Predictions of a model fitted to DFT for possibly hypothetical materials:

crystal & space group & system & theory & remark & result \\
\hline
Cr2Rh & Fd-3m & (Cr_Rh + Rh_Cr) defect complex, charge: 0 & ML-r2SCAN & - & ΔE for site exchange of a nearby atom pair 0.96 eV \\
La2Ag2O2SeS & P4mm & - & ML-HSE06 & - & predicted bandgap energy 2.21 eV \\
Zr3In2Si4S4 & Cm & (In_S + S_In) defect complex, charge: 0 & ML-r²SCAN+rVV10 & - & ΔE for site exchange of a nearby atom pair 2.86 eV \\
HfO2(010) [Pbca]/SrWO4(001) junction & - & - & ML-r²SCAN+rVV10 with HSE06 band edges & - & ΔEv (film relative to the substrate) 0.52 eV \\
MgY2O4 & Fd-3m & hydrogen interstitial & an ML model of the study of a defect (r²SCAN, against HSE06's band edges) & further charges may be stable & energy of formation of the defect with the Fermi energy at the gap centre, in the growth limit that favours it 0.82 eV \\
amorphous Hf-Nb-Ti-Zr-O (cation ratio Hf:Nb:Ti:Zr = 55:24:11:10) & - & - & ML-r²SCAN+rVV10 & a learned potential made the glass & ΔEf -3.46 eV/atom \\
NiAu2ZrO4 & C2/m & - & ML-r²SCAN+U & - & conduction-band effective mass 0.71 m_e \\
amorphous Ga3H2 (ρ = 2.452 g/cm³) & - & - & ML-r²SCAN+rVV10 & a learned potential made the glass & ΔEf 0.20 eV/atom \\
LuPdSn(10-10) slab & P-62m & - & ML-PBEsol & - & E_surf 1.35 J m⁻² \\
BiOI(001)/Ba2ZnO3(001) junction & - & - & ML-r²SCAN+rVV10 with HSE06 band edges & - & ΔEv (film relative to the substrate) -1.17 eV \\
amorphous Si60Zr25Co15 oxynitride with 45% N & - & - & ML-r²SCAN with HSE06's shift & a learned potential made the glass; this method failed a lab check & predicted E_Tauc 3.65 eV \\
CoSn3SbIr3Se16 & P-3m1 & - & ML-r²SCAN+rVV10 & - & formation energy from the elements -0.36 eV/atom \\
Ru2HfSn(10-10) slab & P63/mmc & - & ML-r²SCAN+rVV10 & - & work function Φ 4.47 eV \\
K8Rb8H16Pd3S3 & P1 & O on H's site, in the growth that favours it most & ML-r²SCAN with HSE06 band edges & further charges may be stable & formation energy ΔEf with the Fermi level at the center of the bandgap 1.13 eV \\
RbCeFeS3 & Cmcm & - & ML-r²SCAN+rVV10 & - & formation energy from the elements -1.61 eV/atom \\
LaNi2AuO5 & P-1 & - & ML-r2SCAN & - & static εr 14.0 \\